Machine-learning estimates, not calculations

Q: What does estimated r²SCAN+rVV10 give for a Ni2In3 (0001) (P-3m1)/Ga2O3 (0001) (R-3c) stack (remark: this method failed a lab check: work of separation)?
A: The work of separation (WoS) is 1.29 J m⁻².

Task: estimate the estimated r²SCAN+rVV10 result for a CdS (100) (F-43m)/Ba2NF (10-14) (R-3m) stack.
Answer: work of separation (WoS) 1.19 J m⁻²

Q: What does estimated r²SCAN+rVV10 give for a Cu2ZnSnSe4 (100) (I-4)/AgLaOS (001) (P4/nmm) stack?
A: The work of separation (WoS) is 0.98 J m⁻².

Task: estimate the estimated r²SCAN+rVV10 result for a Sr2NBr (10-14) (R-3m)/PbTiO3 (100) (P4mm) stack.
Answer: work of separation (WoS) 2.69 J m⁻²

Q: What does estimated r²SCAN+rVV10 give for a CaCl2 (010) (Pnnm)/Mg3Nb6O11 (0001) (P-3m1) stack?
A: The work of separation (WoS) is 0.71 J m⁻².

Q: What does estimated r²SCAN+rVV10 give for Pnnm Ti2Se(100) on I4/mmm MoSi2(001)?
A: The work of separation (WoS) is 2.91 J m⁻².

Q: What does estimated r²SCAN+rVV10 give for NiAl (110) bonded to MgTiO3 (10−14) (remark: this method failed a lab check: a work of adhesion's change between two substrates)?
A: The interfacial cleavage energy is 1.19 J m⁻².

Q: What does estimated r²SCAN+rVV10 give for a W2C (010) (Pbcn)/TbZn (110) (Pm-3m) stack?
A: The work of separation (WoS) is 3.87 J m⁻².

Q: What does estimated r²SCAN+rVV10 give for a GeTe (110) (Fm-3m)/Ba2PdF6 (100) (Cmce) stack?
A: The work of separation (WoS) is 0.31 J m⁻².

Task: estimate the estimated r²SCAN+rVV10 result for a Pt2Si3 (10-10) (P63/mmc)/Ni3S2 (10-11) (R32) stack.
Answer: work of separation (WoS) 1.63 J m⁻²

Task: estimate the estimated r²SCAN+rVV10 result for CuAu (101) bonded to N-terminated MoN (11−20) (remark: this method has passed no lab check, and failed one on pairs that react).
Answer: interfacial cleavage energy 1.56 J m⁻²

Task: estimate the estimated r²SCAN+rVV10 result for a TiIr3 (100) (Pm-3m)/SiGe (110) (F-43m) stack (remark: this method failed a lab check: work of separation).
Answer: work of separation (WoS) 4.42 J m⁻²

Q: What does estimated r²SCAN+rVV10 give for TiAl(101) on HfO2(100) (polar orthorhombic hafnia structure) (remark: this method failed a lab check: a work of adhesion's change between two substrates)?
A: The interfacial cleavage energy is 1.86 J m⁻².

Task: estimate the estimated r²SCAN+rVV10 result for a Bi (0001) (R-3m)/WSi2 (001) (I4/mmm) stack.
Answer: work of separation (WoS) 0.88 J m⁻²

Q: What does estimated r²SCAN+rVV10 give for a Ti6O (0001) (P-31c)/Ba2TiSi2O8 (100) (P4bm) stack (remark: this method failed a lab check: work of separation)?
A: The work of separation (WoS) is 1.91 J m⁻².

Task: estimate the estimated r²SCAN+rVV10 result for an AuSn4 (001) (Ccce)/InBi (001) (P4/nmm) stack.
Answer: work of separation (WoS) 0.58 J m⁻²

Q: What does estimated r²SCAN+rVV10 give for I4/mmm In(101) on Pnma MoGe2(001)?
A: The work of separation (WoS) is 2.21 J m⁻².

Task: estimate the estimated r²SCAN+rVV10 result for a Cu3NbSe4 (110) (P-43m)/KTaO3 (110) (Pm-3m) stack.
Answer: work of separation (WoS) 0.91 J m⁻²

Task: estimate the estimated r²SCAN+rVV10 result for a Cu (111) (Fm-3m)/RbLaS2 (0001) (R-3m) stack (remark: this method failed a lab check: work of separation).
Answer: work of separation (WoS) 0.34 J m⁻²

Q: What does estimated r²SCAN+rVV10 give for Fm-3m Cu(111) on P21/m TaS3(10-2)?
A: The work of separation (WoS) is 0.98 J m⁻².

Q: What does estimated r²SCAN+rVV10 give for an YPt2 (110) (Fd-3m)/Mo (110) (Im-3m) stack?
A: The work of separation (WoS) is 4.05 J m⁻².

Q: What does estimated r²SCAN+rVV10 give for a Ru (0001) (P63/mmc)/CuBS2 (103) (I-42d) stack (remark: this method failed a lab check: work of separation)?
A: The work of separation (WoS) is 2 J m⁻².

Task: estimate the estimated r²SCAN+rVV10 result for a TiAl3 (001) (I4/mmm)/WO3 (001) (P4/nmm) stack (remark: this method failed a lab check: work of separation).
Answer: work of separation (WoS) 2.36 J m⁻²

Q: What does estimated r²SCAN+rVV10 give for a Mo3Ga (110) (Pm-3n)/PtSb (10-10) (P63/mmc) stack?
A: The work of separation (WoS) is 3.29 J m⁻².

Task: estimate the estimated r²SCAN+rVV10 result for an Al (111) (Fm-3m)/Gd3GaO6 (110) (Cmc21) stack (remark: this method failed a lab check: work of separation).
Answer: work of separation (WoS) 0.95 J m⁻²

Q: What does estimated r²SCAN+rVV10 give for a NbAs (001) (I41md)/PbS (100) (Fm-3m) stack (remark: this method failed a lab check: work of separation)?
A: The work of separation (WoS) is 2.93 J m⁻².

Q: What does estimated r²SCAN+rVV10 give for a Ti3AlN (100) (Pm-3m)/BaMoO3 (100) (Pm-3m) stack?
A: The work of separation (WoS) is 4.65 J m⁻².

Q: What does estimated r²SCAN+rVV10 give for a Ca3WO6 (10-1) (P21/c)/Sr2Ta2O7 (010) (Cmcm) stack?
A: The work of separation (WoS) is 1.11 J m⁻².

Task: estimate the estimated r²SCAN+rVV10 result for Fm-3m Ir(100) on I4/mmm SrGa4(112).
Answer: work of separation (WoS) 4.06 J m⁻²

Task: estimate the estimated r²SCAN+rVV10 result for a CrO2 (101) (P42/mnm)/Ni3B (010) (Pnma) stack.
Answer: work of separation (WoS) 3.36 J m⁻²

Task: estimate the estimated r²SCAN+rVV10 result for P6/mmm FeSn(0001) on R-3c Al2O3(01-12) (remark: this method failed a lab check: work of separation).
Answer: work of separation (WoS) 1.46 J m⁻²

Q: What does estimated r²SCAN+rVV10 give for a KNbO3 (010) (Amm2)/AlInAs2 (100) (P-4m2) [zincblende (110)] stack?
A: The work of separation (WoS) is 1.39 J m⁻².